Q: What does ML-r²SCAN+rVV10 give for amorphous Ge23Te57Se20 (remark: a learned potential made the glass)?
A: The formation energy is 0.0 eV/atom.

Q: What does ML-r2SCAN meta-GGA give for BaLaSbO5 (space group P-1)?
A: The hole mass is 4 m_e.

Q: What does ML-r²SCAN with HSE06's shift give for glassy 58.1TiO2·29Nb2O5·12.9SiO2 (remark: a learned potential made the glass; this method failed a lab check)?
A: The estimated Tauc gap is 4.1 eV.

Task: estimate the ML-r²SCAN+rVV10 with HSE06 band edges result for a film of cesium sulfide (100) (Pnma) on molybdenum ditelluride (0001) (P63/mmc).
Answer: valence offset (film less substrate) 0.5 eV

Q: What does ML-r²SCAN+rVV10 with HSE06 band edges give for a tantalum diboride (10-12) (P6/mmm)/antimony telluride (0001) (R-3m) stack (remark: this method failed a lab check)?
A: The electron barrier is -0.2 eV.

Task: estimate the ML-HSE06 hybrid DFT result for Cs2RbF5 (space group P3).
Answer: estimated band gap 3.9 eV

Task: estimate the ML-HSE06 hybrid DFT result for Cl substituting for O in divanadium pentoxide (space group Pnma) (remark: further charges may be stable).
Answer: transition level above valence band (+1/0) 2.5 eV

Q: What does ML-r2SCAN meta-GGA give for Cu7Al3 (space group C2/m)?
A: The shear modulus is 50 GPa.